Output of a DFT surrogate for materials that may not exist (not simulated directly)

With ML-r2SCAN, we obtain for Al4V3Zn2Br3 in P3m1 a plasma frequency ωp of 2.1 eV.
With ML-r2SCAN, we obtain for LiMgPt6 in I4mm a bulk modulus K of 203 GPa.
Calculations on Pm-3m YPd3(110) on Imma SiB3(110) with ML-r2SCAN+rVV10 with HSE06 band edges (remark: this method failed a lab check) yield an n-type Schottky barrier of 1.0 eV.
Calculations on a (101) slab of Mg3TaAs3O in Pnma with ML-r2SCAN+rVV10 yield a VBM depth below vacuum of 4.7 eV.
Calculations on SrHfO3/PbHfO3 on LaLuO3(001) with an ML model of a dielectric-dependent hybrid + SOC (remark: this method failed a lab check) yield a conduction band discontinuity ΔEc (positive if higher in PbHfO3) of -1.8 eV.
Calculations on a (010) slab of BaCo2Sn3 in Cmmm with ML-r2SCAN yield a surface energy per unit area of 0.7 J m⁻².
Calculations on MgPdAgGa in F-43m with ML-r2SCAN yield a plasma frequency ωp of 8.2 eV.
Calculations on a Mg dopant on a Ga site in In2GaF5 in C2/c with ML-r2SCAN+rVV10 with HSE06 band edges (remark: further charges may be stable) yield an acceptor ionization energy (-/0) of 1.0 eV.
With ML-r2SCAN, we obtain for K3ScSb2O6 in P-3m1 a formation energy from the elements of -2.2 eV per atom.
Calculations on La3Y3Zr6Si4Rh18 in P-62m with ML-r2SCAN yield a plasma frequency ωp of 2.7 eV.
Calculations on an I dopant on a Se site in CuHgSeBr in Pmma with ML-r2SCAN+rVV10 with HSE06 band edges (remark: further charges may be stable) yield a (0/+) charge transition level above the VBM of 0.8 eV.
Calculations on a (010) slab of BaMg5Si3 in Cmcm with ML-r2SCAN yield a surface energy per unit area of 0.8 J m⁻².
Calculations on orthorhombic Ag3Sn(021) on top of cubic SrHg(100) with ML-r2SCAN+rVV10 (remark: this method failed a lab check) yield a W_sep of 1.6 J m⁻².
With ML-r2SCAN, we obtain for a (111) slab of AlOs2 in Fd-3m a vacuum work function of 4.6 eV.
With ML-r2SCAN, we obtain for Hf2Al2Tc2O11 in P2_1 a bulk modulus K of 229 GPa.
Calculations on BiSbO4 in P3_121 with ML-r2SCAN (remark: without LO-TO splitting) yield a highest optical phonon frequency at Γ of 753 cm-1.